{"compound": "Bi3PdGe2Sb3O18", "space_group": "P312", "method": "ML-r2SCAN+rVV10", "conduction-band effective mass [m0]": 1.77}
{"compound": "CaV₇Zn₃Fe₃O₂₁", "space_group": "No. 8", "method": "ML-r2SCAN+U", "conduction-band effective mass [m0]": 8.8}
{"compound": "Cd₂SnSiP₄", "space_group": "No. 82", "method": "ML-DFT-r2SCAN", "conduction-band effective mass [m0]": 0.159}
{"compound": "AgCuCoF6", "space_group": "C2/c", "method": "ML-r2SCAN+U", "conduction-band effective mass [m0]": 18.3}
{"compound": "GaTi₂V₂Se₈", "space_group": "No. 44", "method": "ML-DFT-r2SCAN", "conduction-band effective mass [m0]": 1.20}
{"compound": "Li₃Ac₂BiS₆", "space_group": "No. 12", "method": "ML-r2SCAN+rVV10", "conduction-band effective mass [m0]": 0.76}
{"compound": "La₂HfO₅", "space_group": "No. 15", "method": "ML-DFT-r2SCAN", "conduction-band effective mass [m0]": 1.04}
{"compound": "Sr₂TiSnN₄", "space_group": "No. 14", "method": "ML-DFT-r2SCAN", "conduction-band effective mass [m0]": 0.48}